Machine-learning estimates, not calculations

Calculations on Fm-3m Al(100) on P6/mmm YSi2(11-20) with estimated r2SCAN+rVV10 yield a work of separation of 1.5 J/m2.

With estimated r2SCAN+rVV10, we obtain for a tetragonal CoPt(100)/L12 CuAu3(111) junction a work of separation of 3.1 J/m2.

With estimated r2SCAN+rVV10, we obtain for a cubic V3Ge(100)/rhombohedral Ni3Se2(10-11) junction a work of separation of 2.7 J/m2.

With estimated r2SCAN+rVV10, we obtain for an oP10-CrB4(101)/trigonal Sc2C(0001) junction a work of separation of 4 J/m2.

Calculations on Pm-3m TbZn(111) on Fm-3m HoTe(100) with estimated r2SCAN+rVV10 yield a work of separation of 1.6 J/m2.

With estimated r2SCAN+rVV10, we obtain for a cubic RuAl(110)/cubic Nb3Sn(110) junction a work of separation of 4.7 J/m2.

With estimated r2SCAN+rVV10, we obtain for a cubic V3Sn(111)/hexagonal AuSn(0001) junction a work of separation of 3.1 J/m2.

With estimated r2SCAN+rVV10, we obtain for I-42d CuGaSe2(101) on P21/m Zn3Mo2O9(001) a work of separation of 0.6 J/m2.

With estimated r2SCAN+rVV10, we obtain for a bcc Cs(100)/cubic Co2MnGa(100) junction a work of separation of 1.1 J/m2.

With estimated r2SCAN+rVV10, we obtain for a C40 TaGe2(10-10)/antifluorite Rh2P(110) junction a work of separation of 3.1 J/m2.

Calculations on I4/mcm Nb5Si3(110) on Pnma Co2Si(001) with estimated r2SCAN+rVV10 yield a work of separation of 4.4 J/m2.

Calculations on Pm-3m RbCaF3(110) on P63/mmc LiO(10-12) with estimated r2SCAN+rVV10 yield a work of separation of 1.3 J/m2.

With estimated r2SCAN+rVV10, we obtain for an AlB2-type YSi2(11-20)/c-BN(110) junction (remark: this method failed a lab check: work of separation) a work of separation of 0.9 J/m2.

Calculations on a L21 Co2FeAl(111)/bcc W(110) junction with estimated r2SCAN+rVV10 yield a work of separation of 5.2 J/m2.

Calculations on Im-3m Ir3Ge7(110) on Pm-3m CsAu(110) with estimated r2SCAN+rVV10 (remark: this method failed a lab check: work of separation) yield a work of separation of 1.2 J/m2.

Calculations on a fcc Ag(110)/cubic BaF2(111) junction with estimated r2SCAN+rVV10 (remark: this method failed a lab check: work of separation) yield a work of separation of 0.4 J/m2.

With estimated r2SCAN+rVV10, we obtain for Pm-3m MgPd(110) on I4/m Ti5Se4(110) a work of separation of 1.2 J/m2.

Calculations on an orthorhombic Nb3B4(001)/413 MAX phase AlTi4N3(0001) junction with estimated r2SCAN+rVV10 yield a work of separation of 4.4 J/m2.

Calculations on an orthorhombic Ir3Si4(100)/cubic CsPbCl3(100) junction with estimated r2SCAN+rVV10 (remark: this method failed a lab check: work of separation) yield a work of separation of 0.8 J/m2.

Calculations on a tetragonal Hf3Si2(111)/WC-type ZrTe(10-10) junction with estimated r2SCAN+rVV10 yield a work of separation of 1.4 J/m2.

Calculations on a tetragonal ZnSiAs2(110)/CdSb-type ZnAs(010) junction with estimated r2SCAN+rVV10 yield a work of separation of 1.1 J/m2.

With estimated r2SCAN+rVV10, we obtain for I41/amd CaCrO4(110) on P21/c Ca3WO6(001) a work of separation of 0.8 J/m2.

Calculations on a perovskite GdGaO3(100)/orthorhombic LaCrO3(001) junction with estimated r2SCAN+rVV10 yield a work of separation of 3.2 J/m2.

With estimated r2SCAN+rVV10, we obtain for a trirutile Bi2MgO6(101)/tetragonal ZrO2(100) junction a work of separation of 2 J/m2.

Calculations on a La(001) coating on MoB2(10−14) with estimated r2SCAN+rVV10 (remark: this method has passed no lab check, and failed one on pairs that react) yield a work of separation of 2.8 J/m2.

Calculations on an orthorhombic Sr3Sn2O7(100)/cubic TiPtGe(110) junction with estimated r2SCAN+rVV10 yield a work of separation of 1.3 J/m2.

Calculations on an InSe(0001) (P63/mmc)/orthorhombic PbO(100) junction with estimated r2SCAN+rVV10 yield a work of separation of 0.3 J/m2.

Calculations on a Zr(0001) coating on LiF(110) with estimated r2SCAN+rVV10 (remark: this method failed a lab check: a work of adhesion's change between two substrates) yield a work of separation of 0.8 J/m2.

Calculations on P4/mmm BaNb7O9(001) on Pnma ThS2(100) with estimated r2SCAN+rVV10 (remark: this method failed a lab check: work of separation) yield a work of separation of 1.1 J/m2.

With estimated r2SCAN+rVV10, we obtain for R-3 Mo3Te4(10-11) on I4/mmm Ca4P2O(001) (remark: this method failed a lab check: work of separation) a work of separation of 0.7 J/m2.

Calculations on a cubic Ba3SnO(110)/monoclinic CoGe(001) junction with estimated r2SCAN+rVV10 yield a work of separation of 1.7 J/m2.

With estimated r2SCAN+rVV10, we obtain for an orthorhombic SrCaGe(101)/tetragonal PtS(110) junction a work of separation of 2.6 J/m2.